Surrogate-model predictions

4H-carborundum, In-N pair (In_C–N_i) | estimated HSE06 | binding energy (positive if they attract) (In_C(-1) + N_i(0) → In_C–N_i(-1)) 0.23 eV
α-aluminum(III) oxide (space group R-3c), Cl-Cu pair (Cl_O–Cu_i) | estimated HSE06 | binding energy (positive if they attract) (Cl_O(+1) + Cu_i(+3) → Cl_O–Cu_i(+4)) -0.77 eV
quartz (silicon(IV) oxide) (space group P3221), H-K pair (H_i–K_i) | ML-estimated HSE06 | binding energy (positive if they attract) (H_i(-1) + K_i(-1) → H_i–K_i(-2)) -0.38 eV
rocksalt magnesium monoxide, H-Li pair (H_i–Li_i) | ML-estimated HSE06 | binding energy (positive if they attract) (Fermi level at the conduction band's bottom) 0.89 eV
zinc-blende AlAs (space group F-43m), P on Al's site next to a vacancy of As | surrogate HSE06 | binding energy (positive if they attract) (P_Al(+2) + v_As(+1) → P_Al–v_As(+3)) -0.15 eV
molybdenite (moly disulfide) (space group P63/mmc), F-Cu pair (F_S–Cu_i) | estimated HSE06 | binding energy (positive if they attract) (F_S(+1) + Cu_i(+1) → F_S–Cu_i(+2)) -0.27 eV
β-trisilicon tetranitride, Li-Sr pair (Li_Si–Sr_Si) | surrogate HSE06 | binding energy (positive if they attract) (Li_Si(0) + Sr_Si(0) → Li_Si–Sr_Si(0)) 2.89 eV
monoclinic zirconium(IV) oxide, Mn-Sc pair (Mn_Zr–Sc_Zr) | ML-HSE06 | binding energy (positive if they attract) (Fermi level at mid-gap) -0.08 eV
wurtzite aluminium nitride, Nb-Te pair (Nb_Al–Te_N) | ML-HSE06 | binding energy (positive if they attract) (Nb_Al(+2) + Te_N(+1) → Nb_Al–Te_N(+3)) -0.69 eV
zincblende gallium monoarsenide (space group F-43m), Ba-Cu pair (Ba_Ga–Cu_Ga) | ML-predicted HSE06 | binding energy (positive if they attract) (Ba_Ga(0) + Cu_Ga(-1) → Ba_Ga–Cu_Ga(-1)) 0.61 eV
ordered Hf0.5Zr0.5O2 (space group Pc), Y-vacancy pair (Y_Hf–V_Zr), ordered arrangement of the alloy atoms | ML-HSE06 | binding energy (positive if they attract) (Fermi level at mid-gap) -0.41 eV
β-gallium sesquioxide, Hf-Ta pair (Hf_Ga–Ta_Ga) | surrogate HSE06 | binding energy (positive if they attract) (Hf_Ga(+1) + Ta_Ga(0) → Hf_Ga–Ta_Ga(+1)) 0.17 eV